melt-quenched amorphous yttrium silicon aluminum oxide (Y0.46Si0.33Al0.21O1.665)
functional: ML-r²SCAN+rVV10
remark: a learned potential made the glass
density: 4.0 g/cm³

RbMnBiO4·6H2O (Pmn21)
functional: ML-r²SCAN+rVV10
predicted band gap: 2.3 eV

LaTe/GaP(110) metal-semiconductor junction
functional: ML-r²SCAN with HSE06 band edges
remark: this method failed a lab check
electron barrier: 1.2 eV

Cs2Se3 (Cmc21)
functional: ML-r²SCAN+rVV10
remark: without LO-TO splitting
top optical phonon: 245 cm-1

BaB2Se4 (I4/m), (0 0 1) surface, from the bulk band edges
functional: ML-r²SCAN
ionization energy: 5.5 eV

KScSe2 (R-3m), (10-14) surface
functional: ML-r²SCAN
ionization energy: 4.8 eV

K2In2B2As4O16(OAg)2 (P-1), (001) surface, from the bulk band edges
functional: ML-HSE06
ionization energy: 7.0 eV

ZrSe2(0001) [P-3m1] deposited on Al2O3(0001) [R-3c]
functional: ML-r²SCAN+rVV10 with HSE06 band edges
valence offset (film less substrate): 1.2 eV

lithium yttrium bromide (Li3YBr6) (C2)
functional: ML-r²SCAN+rVV10
predicted band gap: 4.6 eV

film of LiF(100) [Fm-3m] on As2Te3(201) [C2/m]
functional: ML-r²SCAN+rVV10
remark: this method failed a lab check
work of separation: 0.2 J/m²

Sr3Ca2Si2N6 (C2/c)
functional: ML-r²SCAN
remark: without LO-TO splitting
top optical phonon: 880 cm-1

Sc8Ru7Te2 (P4mm)
functional: ML-r²SCAN
shear modulus: 51 GPa

CrFeAg4Ga2 (P4/mmm)
functional: ML-r²SCAN
predicted band gap: 0.0 eV

β-Al0.75In0.25GaO3/β-Al0.5In0.5GaO3 on β-Al1.25Ga0.75O3(001)
functional: an ML model of a dielectric-dependent hybrid+SOC
remark: this method failed a lab check
electron barrier from the first layer into the second: -0.6 eV

IrCuAl2 (Cmme)
functional: ML-r²SCAN
plasma frequency: 1.8 eV

K2MoI4O14 (Pm)
functional: ML-r²SCAN
mean electron mass: 2.7 m_e